Compound; Symmetry; System; Method; Remark; Result
CuZn(110)/ML BiOBr; -; -; ML-r²SCAN+rVV10 with HSE06 band edges; this method failed a lab check; Schottky barrier height for electrons -0.25 eV
amorphous S54Se5Si41; -; -; ML-r²SCAN+rVV10; a learned potential made the glass; E_form -0.49 eV atom⁻¹
interface between Rh(001) and Fe2P-type Pd2Si(10−11); -; -; ML-r²SCAN+rVV10; this method failed a lab check; interface separation energy 3.75 J/m²
Ge3MoO9; P1, No. 1; -; ML-DFT-r2SCAN; -; compression modulus 34.0 GPa
Fe3Rh3Pd2; R-3m; (01-15) surface; ML-RPBE; -; DFT (RPBE) adsorption energy for O* 0.04 eV
TiCu on AlGaAs2(110); -; -; ML-DFT-r2SCAN; -; interfacial energy γ 0.10 J/m²
amorphous Ta79Zr17Zn4 oxide; -; -; ML-r²SCAN+rVV10; a learned potential made the glass; E_form -3.09 eV atom⁻¹
amorphous Al33B25Ti22Si20 oxide; -; -; ML-r²SCAN+rVV10; a learned potential made the glass; modulus of elasticity 81 GPa